Approximate values from a learned model (not calculations)

When Gd3Te4 in C2/m is calculated with ML-r2SCAN+rVV10, the plasma frequency is 2.20 eV.

When SrxPb1−xZrO3 (x = 0.5)/BiInO3 grown on NdScO3(001) is calculated with an ML model of a dielectric-dependent hybrid with spin–orbit coupling (remark: this method failed a lab check), the VBO (Sr0.5Pb0.5ZrO3 − BiInO3) is 0.09 eV.

We ran ML-HSE06 with spin–orbit coupling on GaSb/Hg0.25Cd0.125Mg0.625S grown on InP(001) (remark: this method failed a lab check) and found that its CBO (Hg0.25Cd0.125Mg0.625S − GaSb) is -0.51 eV.

We ran ML-r2SCAN+rVV10 on amorphous Te83Hf17 oxide (remark: a learned potential made the glass) and found that its formation energy relative to the pure elements is -1.53 eV atom⁻¹.

When Cs2AgFeBr6 in Fm-3m is calculated with ML-r2SCAN+U+rVV10, the conduction-band effective mass is 1.57 mₑ.

When Mg2ZrTa3N6 in C2/m is calculated with ML-r²SCAN, the estimated bandgap is 0.00 eV.

We ran ML-r2SCAN+rVV10 on the (110) surface of ZrSn2Te4 in Pbam and found that its valence band maximum below the vacuum level is 4.63 eV.

We ran ML-r²SCAN on Mn6Ir in C2/c and found that its estimated bandgap is 0.00 eV.